Machine-learning estimates, not calculations

Task: estimate the estimated r²SCAN+rVV10 result for cubic zinc selenide (111)B on top of trigonal praseodymium oxysulfide (0001).
Answer: work of separation W_sep 0.9 J/m2

Q: What does estimated r²SCAN+rVV10 give for tetragonal MnPd(001) on top of trigonal praseodymium(III) oxide (0001) (remark: this method failed a lab check: work of separation)?
A: The work of separation W_sep is 1.6 J/m2.

Q: What does estimated r²SCAN+rVV10 give for R-3m Bi(01-12) on P4/nmm ZrSiSe(001)?
A: The work of separation W_sep is 0.3 J/m2.

Q: What does estimated r²SCAN+rVV10 give for P42/mnm Ti2N(110) on I41/a SrZnF4(112) (remark: this method failed a lab check: work of separation)?
A: The work of separation W_sep is 2.3 J/m2.

Q: What does estimated r²SCAN+rVV10 give for orthorhombic Nb3B4(001) on top of cubic gold(110)?
A: The work of separation W_sep is 3.6 J/m2.

Q: What does estimated r²SCAN+rVV10 give for the potassium(110)–barium oxide (110) interface (remark: this method failed a lab check: a work of adhesion's change between two substrates)?
A: The work of separation W_sep is 0.6 J/m2.

Q: What does estimated r²SCAN+rVV10 give for P21212 Pd7Se4(010) on P4/mmm FePt(001)?
A: The work of separation W_sep is 3.2 J/m2.

Q: What does estimated r²SCAN+rVV10 give for tetragonal barium molybdate (112) on top of orthorhombic Ca3Ti2O7(100)?
A: The work of separation W_sep is 0.9 J/m2.

Q: What does estimated r²SCAN+rVV10 give for F-43m ZnTe(100) on Pmmm KAuO2(010)?
A: The work of separation W_sep is 0.6 J/m2.

Q: What does estimated r²SCAN+rVV10 give for the CuZn(110)–N-ended Ti3AlN(111) interface (remark: this method has passed no lab check, and failed one on pairs that react)?
A: The work of separation W_sep is 2.3 J/m2.

Q: What does estimated r²SCAN+rVV10 give for orthorhombic Cu2MgSiSe4(010) on top of orthorhombic barium hydride (001)?
A: The work of separation W_sep is 1 J/m2.

Task: estimate the estimated r²SCAN+rVV10 result for cubic lithium oxide (111) on top of rhombohedral sodium lutetium sulfide (10-14).
Answer: work of separation W_sep 0.6 J/m2

Q: What does estimated r²SCAN+rVV10 give for cubic TiW(110) [bcc (110)] on top of cubic trichromium silicide (110)?
A: The work of separation W_sep is 6.1 J/m2.

Q: What does estimated r²SCAN+rVV10 give for tetragonal yttrium tetraboride (001) on top of cubic TmIn3(100)?
A: The work of separation W_sep is 2.8 J/m2.

Task: estimate the estimated r²SCAN+rVV10 result for Pb(111) on YAlO3(100) (orthorhombic perovskite structure) (remark: this method failed a lab check: a work of adhesion's change between two substrates).
Answer: work of separation W_sep 0.6 J/m2

Task: estimate the estimated r²SCAN+rVV10 result for I4/mmm In(101) on P-62m CaP(10-10) (remark: this method failed a lab check: work of separation).
Answer: work of separation W_sep 1.1 J/m2

Task: estimate the estimated r²SCAN+rVV10 result for I41/a SrWO4(101) on I4/mmm La2O2Te(101).
Answer: work of separation W_sep 0.8 J/m2

Task: estimate the estimated r²SCAN+rVV10 result for orthorhombic SrSn(010) on top of orthorhombic beryllium silicon nitride (010) (remark: this method failed a lab check: work of separation).
Answer: work of separation W_sep 1.4 J/m2

Task: estimate the estimated r²SCAN+rVV10 result for rhombohedral sodium yttrium sulfide (0001) on top of cubic gallium arsenide (110).
Answer: work of separation W_sep 0.3 J/m2

Task: estimate the estimated r²SCAN+rVV10 result for P63/mmc Ho(10-10) on P-3m1 BaMg2As2(10-11) (remark: this method failed a lab check: work of separation).
Answer: work of separation W_sep 1.3 J/m2

Q: What does estimated r²SCAN+rVV10 give for Pm-3m MgAg(100) on I-42d AgGaTe2(101) (remark: this method failed a lab check: work of separation)?
A: The work of separation W_sep is 1.3 J/m2.

Q: What does estimated r²SCAN+rVV10 give for tetragonal platinum manganese (101) on top of trigonal aluminum phosphate (10-10) (remark: this method failed a lab check: work of separation)?
A: The work of separation W_sep is 0.7 J/m2.

Task: estimate the estimated r²SCAN+rVV10 result for trigonal Li2CeP2(10-11) on top of trigonal SrMg2As2(0001).
Answer: work of separation W_sep 0.9 J/m2

Task: estimate the estimated r²SCAN+rVV10 result for P63/mcm Hf5Si3(10-10) on Fd-3m Si(100) (remark: this method failed a lab check: work of separation).
Answer: work of separation W_sep 3.3 J/m2

Task: estimate the estimated r²SCAN+rVV10 result for the platinum(001)–Ti-ended Ti2SC(0001) interface (remark: this method has passed no lab check, and failed one on pairs that react).
Answer: work of separation W_sep 6.5 J/m2

Task: estimate the estimated r²SCAN+rVV10 result for tetragonal titanium aluminide (101) on top of tetragonal Ti5Se4(110).
Answer: work of separation W_sep 1.7 J/m2

Q: What does estimated r²SCAN+rVV10 give for cubic aluminum(111) on top of monoclinic barium bismuthate (001) (remark: this method failed a lab check: work of separation)?
A: The work of separation W_sep is 1.5 J/m2.

Task: estimate the estimated r²SCAN+rVV10 result for C2/m Nb6C5(021) on Fm-3m HoS(100).
Answer: work of separation W_sep 1.9 J/m2

Task: estimate the estimated r²SCAN+rVV10 result for cubic copper(111) on top of hexagonal CoSn(0001).
Answer: work of separation W_sep 3.3 J/m2

Task: estimate the estimated r²SCAN+rVV10 result for hexagonal Nb3S4(10-10) on top of cubic cobalt disilicide (110).
Answer: work of separation W_sep 2.1 J/m2

Task: estimate the estimated r²SCAN+rVV10 result for cubic LaPt2(100) on top of cubic lithium hydride (100) (remark: this method failed a lab check: work of separation).
Answer: work of separation W_sep 1.5 J/m2

Q: What does estimated r²SCAN+rVV10 give for tetragonal TiGa3(112) on top of cubic Ti3AlN(100)?
A: The work of separation W_sep is 2.8 J/m2.